At the ML-r²SCAN level, a (0001)-oriented surface of Nb$_3$Se$_6$Y (space group No. 182) shows an ionization potential of 2.20 eV. According to ML-r²SCAN+rVV10, the (010) surface of AgGaOS (space group Cc) has an ionization potential of 6.15 eV. At the ML-r²SCAN+rVV10 level, a (001)-oriented surface of Be$_4$S$_5$Zn (space group No. 4) shows an ionization potential of 6.74 eV. According to ML-r²SCAN, a (001)-oriented surface of CrSbSe$_3$ (space group No. 11) has an ionization potential of 5.27 eV. At the ML-r²SCAN level, the (010) surface of TlGaPoS (space group Cc) shows an ionization potential of 5.01 eV. According to ML-r²SCAN+D4, a (100)-oriented surface of Bi$_2$S$_2$Te (space group No. 11) has an ionization potential of 5.47 eV. At the ML-r²SCAN level, a (121)-oriented surface of Al$_2$Se$_2$Te$_2$Zn (space group No. 74) shows an ionization potential of 5.69 eV. According to ML-r²SCAN+rVV10, a (010)-oriented surface of ordered Hf$_{1.5}$Zr$_{1.5}$SeO$_5$ (space group No. 13) has an ionization potential of 6.31 eV. According to ML-r²SCAN, a (001)-oriented surface of AsBaSe$_3$ (space group No. 14) has an ionization potential of 5.29 eV. At the ML-r²SCAN level, a (10$\bar{1}$1)-oriented surface of Hf$_5$K$_4$O$_{12}$ (space group No. 164) shows an ionization potential of 4.91 eV. At the ML-r²SCAN+U level, a (110)-oriented surface of AlCo$_2$In$_2$LiO$_8$ (space group No. 17) shows an ionization potential of 5.52 eV. At the ML-r²SCAN level, a (01$\bar{1}$2)-oriented surface of B$_2$Ba$_3$O$_6$ (space group No. 167) shows an ionization potential of 4.20 eV. According to ML-r²SCAN+rVV10, a (101)-oriented surface of BeP$_2$Sn (space group No. 115) has an ionization potential of 5.41 eV. According to ML-r²SCAN+rVV10, a (100)-oriented surface of Ag$_2$Se$_4$SiSr (space group No. 23) has an ionization potential of 5.12 eV. According to ML-r²SCAN+rVV10, a (100)-oriented surface of Cs$_3$InP$_{11}$Pa$_3$Sr$_6$ (space group No. 136) has an ionization potential of 3.15 eV. At the ML-r²SCAN level, a (110)-oriented surface of F$_6$NaP (space group No. 225) shows an ionization potential of 9.72 eV.